Estimates, from a fitted model

For each compound: ML-estimated bulk modulus [GPa]; ML-estimated Debye temperature [K]
KFe$_{4}$P$_{12}$: 135 647
Er$_{2}$Ge$_{4}$SN$_{6}$: 143 450
KBr3: 9.4 124
Sm$_{2}$Hf$_{2}$O$_{7}$: 175 459
Nb$_{0.83}$W$_{0.17}$O$_{3}$: 114 435
Zr$_{4}$N$_{5}$: 212 588
TbNiO3: 183 459
Ge$_{0.99}$Al$_{0.01}$Te: 36.5 215